compound	symmetry	system	functional	remark	result
ordered Rb₀.₇₅K₀.₂₅AuZn (0001) surface	P3̄m1	-	ML-RPBE	-	ΔE_H (RPBE) 0.20 eV
Ba3Ho3OsRuO12	Pmm2	-	ML-r2SCAN, quasi-harmonic to first order	-	direction-averaged linear expansion coefficient αL(300 K) computed with the r2SCAN functional 7.5 10⁻⁶/K
melt-quenched amorphous La₃₄.₄Zr₄.₇O₆₀.₉	-	-	ML-r²SCAN	a learned potential made the glass	static relative permittivity εr 26.7
ordered Ba₂AgSbSe₀.₅S₀.₅	P3̄m1	V_Ag⁰ center, Ag-rich regime	ML-r2SCAN+rVV10	-	E_form 0.18 eV
melt-quenched amorphous Al₂₂.₄Sc₉.₃Hf₆.₉O₆₁.₄	-	-	ML-r2SCAN+rVV10	a learned potential made the glass	tensile modulus 147 GPa
BaYS₂F	P4/nmm	-	ML-r2SCAN+rVV10	-	effective mass of holes 1.53 m_0
Sm₃Au₃Bi₄	C2	-	ML-r2SCAN+rVV10	-	effective mass of holes 0.80 m_0
AuGaSiF₆ (001) surface	P4̄2₁m	-	ML-r²SCAN	-	IP 6.76 eV
GaAs	F4̄3m	Ge_Ga center, under the most favorable growth conditions for the defect	ML-r2SCAN with HSE06 band edges	further charges may be stable	defect formation energy with EF halfway between the VBM and CBM 0.35 eV
BaSnO3	Pnma	Ba migration by the vacancy mechanism, charge: 2, path: the easiest	ML-r2SCAN on a learned potential's paths	-	migration energy barrier 3.78 eV
NaZnCr₅S₉	P2₁/c	-	ML-r²SCAN	-	effective mass of holes 3.4 m_0
CsCdI₃	Pm3̄m	-	ML-HSE	-	estimated band gap 0.85 eV
Mn2CoZn	Fm-3m	-	ML-r²SCAN	-	enthalpy of formation -0.10 eV/atom
Cd₀.₅Zn₀.₅S/ZnTe₀.₅S₀.₅ interface grown on GaAs(110)	-	-	ML-HSE06 + spin-orbit coupling	this method failed a lab check	conduction band offset of the second layer with respect to the first layer 0.73 eV
LaGdZn₂Sb₂O₂	P4mm	-	ML-HSE	-	estimated band gap 0.70 eV
BaCaMnSe₃	Cmcm	-	ML-r2SCAN+rVV10	-	effective mass of holes 3.05 m_0
VBe₃ (111) surface	Pm3̄m	-	ML-RPBE	-	ΔE_N (RPBE) -1.79 eV
AlNb₃O₆	P6₃22	Al–Nb antisite pair, charge: 0	ML-r²SCAN	-	site-exchange energy for two neighboring atoms 3.42 eV
CBSeS	I2₁2₁2₁	-	ML-HSE	-	enthalpy of formation -0.05 eV/atom
SrLaNiSn	Pnma	-	ML-r2SCAN, quasi-harmonic to first order	-	direction-averaged linear expansion coefficient αL(300 K) computed with the r2SCAN functional 14.1 10⁻⁶/K
trigonal CaMg₂N₂(0001) deposited on orthorhombic Sn₂S₃(001)	-	-	ML-r2SCAN+rVV10 with HSE06 band edges	-	valence band offset of the film with respect to the substrate 0.45 eV
1L TiS₃ on a TaN(100) electrode	-	-	ML-r2SCAN+rVV10 with HSE06 band edges	this method failed a lab check	electron injection barrier 0.02 eV
SrRh₅ (202̄1) surface	P6/mmm	-	ML-DFT-LDA	-	surface energy σ 1.97 J m⁻²
ordered Mg₀.₅Cd₀.₅O	P4/m	-	ML-HSE	without LO-TO splitting	ω_max(Γ) 612 cm⁻¹
melt-quenched amorphous La–Ge–O–N (27.9 at.% La, 16.4 at.% Ge, 17.8 at.% O and 37.9 at.% N)	-	-	ML-r2SCAN+rVV10	a learned potential made the glass	mass per unit volume 5.96 g cm⁻³
Li₃Ta₃OSe₂F₁₂	P4/n	-	ML-r2SCANh	without LO-TO splitting	ω_max(Γ) 864 cm⁻¹
Zn(0001) on NbB(010) (CrB structure)	-	-	ML-r2SCAN+rVV10	this method failed a lab check	work of separation W_sep 3.31 J m⁻²
cubic BAs(110) deposited on rhombohedral RbPrSe₂(101̄1)	-	-	ML-r2SCAN+rVV10 with HSE06 band edges	4f levels left out	valence band offset of the film with respect to the substrate 0.79 eV
TcAg₂Cl₂F₄	P4₂/mnm	-	ML-GGA-PBEsol	-	bulk elastic modulus 36.1 GPa
amorphous Nb0.5Sc0.5O1.22N0.52 on 4H-SiC	-	-	ML-r2SCAN with hybrid band edges	a learned potential made the glass; this method failed a lab check	conduction-band offset ΔEc (barrier for electrons) -0.71 eV
Mg₂Pd₆Te (112̄0) surface	P6̄2m	-	ML-r²SCAN	-	surface energy σ 1.09 J m⁻²
Rb₅Ta₂S₄Cl₉	Immm	V_S center	ML-HSE	further charges may be stable	acceptor level (0/-) above Ev 2.44 eV